formula; symmetry; system; theory; result
ordered Cs0.5Rb0.5TbO2; R-3m, No. 166; at 300 K; ML-DFT (r2SCAN); lattice thermal conductivity κ_pure of isotopically pure material 5.6 W/(m·K)
Ge9W3Se12S4O8; Cc; at 300 K; ML-r2SCAN+rVV10; lattice thermal conductivity κ_pure of isotopically pure material 3.5 W/(m·K)
MoTeO; R3m, No. 160; at 300 K; ML-r2SCAN+rVV10; lattice thermal conductivity κ_pure of isotopically pure material 30.3 W/(m·K)
FeMnC2O6; C2/c, No. 15; at 300 K; ML-r2SCAN+U; lattice thermal conductivity κ_pure of isotopically pure material 4.7 W/(m·K)
C20H16FeN6O10; P-1, No. 2; at 300 K; ML-r2SCAN+rVV10; lattice thermal conductivity κ_pure of isotopically pure material 2.10 W/(m·K)
Y6Sc2Cu3BiO16; P2_1/c, No. 14; at 300 K; ML-DFT (r2SCAN); lattice thermal conductivity κ_pure of isotopically pure material 2.28 W/(m·K)
K3RbScAu3S2; P-1, No. 2; -; ML-DFT (r2SCAN); directionally averaged lattice thermal conductivity κl at 300 K for a monoisotopic composition (Peierls–Boltzmann equation, r2SCAN) 0.44 W/(m·K)
ordered In0.4Al0.6N; P2_1, No. 4; temperature: 300; ML-DFT (r2SCAN); directionally averaged lattice thermal conductivity κl at 300 K for a monoisotopic composition (Peierls–Boltzmann equation, r2SCAN) 50 W/(m·K)
ZnMnS2; P3m1; at 300 K; ML-DFT (r2SCAN); lattice thermal conductivity κ_pure of isotopically pure material 20.7 W/(m·K)
In4HfSiAs4; I222, No. 23; temperature: 300; ML-DFT (r2SCAN); directionally averaged lattice thermal conductivity κl at 300 K for a monoisotopic composition (Peierls–Boltzmann equation, r2SCAN) 3.2 W/(m·K)
GeTa4O12; I-4, No. 82; at 300 K; ML-DFT (r2SCAN); lattice thermal conductivity κ_pure of isotopically pure material 4.8 W/(m·K)
Ag2MgSiTe3S; Cm, No. 8; at 300 K; ML-r2SCAN+rVV10; lattice thermal conductivity κ_pure of isotopically pure material 0.78 W/(m·K)
ordered CdSe0.75S0.25; Pmm2, No. 25; at 300 K; ML-r2SCAN+rVV10; lattice thermal conductivity κ_pure of isotopically pure material 5.8 W/(m·K)
Ce5S3Cl5O2; Pbca, No. 61; at 300 K; ML-r2SCAN+rVV10; lattice thermal conductivity κ_pure of isotopically pure material 1.16 W/(m·K)
Bi6CrO12; I4, No. 79; at 300 K; ML-DFT (r2SCAN); lattice thermal conductivity κ_pure of isotopically pure material 0.94 W/(m·K)
Cs6PtGa4S10; P-1, No. 2; -; ML-r2SCAN+rVV10; directionally averaged lattice thermal conductivity κl at 300 K for a monoisotopic composition (Peierls–Boltzmann equation, r2SCAN) 0.50 W/(m·K)
Hg3As4O6Br6; R3, No. 146; at 300 K; ML-r2SCAN+U; lattice thermal conductivity κ_pure of isotopically pure material 0.38 W/(m·K)
AcBr3; Pna2_1, No. 33; at 300 K; ML-r2SCAN+rVV10; lattice thermal conductivity κ_pure of isotopically pure material 0.97 W/(m·K)
C14H10N2NiO4S4; P-1, No. 2; at 300 K; ML-r2SCAN+U; lattice thermal conductivity κ_pure of isotopically pure material 1.70 W/(m·K)
Cs4ZnCaAl2S2; C2, No. 5; -; ML-DFT (r2SCAN); directionally averaged lattice thermal conductivity κl at 300 K for a monoisotopic composition (Peierls–Boltzmann equation, r2SCAN) 0.49 W/(m·K)
ordered Mg0.75Zn0.25S; Pmn2_1, No. 31; at 300 K; ML-DFT (r2SCAN); lattice thermal conductivity κ_pure of isotopically pure material 14.4 W/(m·K)
BaSrHf2Ge3O12; P2_12_12_1, No. 19; temperature: 300; ML-DFT (r2SCAN); directionally averaged lattice thermal conductivity κl at 300 K for a monoisotopic composition (Peierls–Boltzmann equation, r2SCAN) 1.23 W/(m·K)
Ni2MnO3; Pnma, No. 62; at 300 K; ML-r2SCAN+rVV10; lattice thermal conductivity κ_pure of isotopically pure material 14.4 W/(m·K)
ordered AgInTe1.5S0.5; C2, No. 5; -; ML-r2SCAN+rVV10; directionally averaged lattice thermal conductivity κl at 300 K for a monoisotopic composition (Peierls–Boltzmann equation, r2SCAN) 0.85 W/(m·K)
Ca2MgMoO6; P2_1/c, No. 14; -; ML-DFT (r2SCAN); directionally averaged lattice thermal conductivity κl at 300 K for a monoisotopic composition (Peierls–Boltzmann equation, r2SCAN) 4.7 W/(m·K)
Lu6In5CrO18; Cm, No. 8; -; ML-DFT (r2SCAN); directionally averaged lattice thermal conductivity κl at 300 K for a monoisotopic composition (Peierls–Boltzmann equation, r2SCAN) 8.4 W/(m·K)
NiAl31O48; P1, No. 1; at 300 K; ML-DFT (r2SCAN); lattice thermal conductivity κ_pure of isotopically pure material 17.6 W/(m·K)
RbCuU2V2O12; P2_1/c, No. 14; at 300 K; ML-DFT (r2SCAN); lattice thermal conductivity κ_pure of isotopically pure material 1.03 W/(m·K)
Rb3Dy3NiIrO10; F-43m, No. 216; at 300 K; ML-DFT (r2SCAN); lattice thermal conductivity κ_pure of isotopically pure material 3.3 W/(m·K)
Mg2Be2CdHg4Se9; Cmc2_1, No. 36; temperature: 300; ML-r2SCAN+rVV10; directionally averaged lattice thermal conductivity κl at 300 K for a monoisotopic composition (Peierls–Boltzmann equation, r2SCAN) 0.69 W/(m·K)
Ca3Si2O7; P21/c; at 300 K; ML-DFT (r2SCAN); lattice thermal conductivity κ_pure of isotopically pure material 1.81 W/(m·K)
C13H23ClO; P21; at 300 K; ML-DFT (r2SCAN); lattice thermal conductivity κ_pure of isotopically pure material 1.15 W/(m·K)